# Output of a DFT surrogate for real and hypothetical materials

According to ML-DFT (r2SCAN), CaGaIrSn [Cmc21] has a N(E_F) of 0.411 per eV per atom.

At the ML-DFT (r2SCAN) level, Co9SmZn4 [I4/mcm] shows a N(E_F) of 0.638 per eV per atom.

According to ML-DFT (r2SCAN), Ca2InSi2 [P4/mbm] has a N(E_F) of 0.367 per eV per atom.

At the ML-DFT (r2SCAN) level, In4LaNiSc2 [Amm2] shows a N(E_F) of 0.523 per eV per atom.

According to ML-DFT (r2SCAN), NbV6Zr2 [Fmmm] has a N(E_F) of 1.08 per eV per atom.

According to ML-DFT (r2SCAN), AgLaSn [P63mc] has a N(E_F) of 0.076 per eV per atom.

At the ML-DFT (r2SCAN) level, Hg2Pd5Ti [I4/mmm] shows a N(E_F) of 0.404 per eV per atom.

According to ML-DFT (r2SCAN), FeN2Ta2 [I4/mmm] has a N(E_F) of 0.317 per eV per atom.

At the ML-DFT (r2SCAN) level, GaMoPd2 [P4/mmm] shows a N(E_F) of 0.529 per eV per atom.

According to ML-DFT (r2SCAN), Ag6Ga2Zn3 [P-1] has a N(E_F) of 0.243 per eV per atom.

At the ML-DFT (r2SCAN) level, AlLiPt18Rh4Sr2 [P63mc] shows a N(E_F) of 0.82 per eV per atom.

At the ML-DFT (r2SCAN) level, Fe14PtTa7WZn [P1] shows a N(E_F) of 0.76 per eV per atom.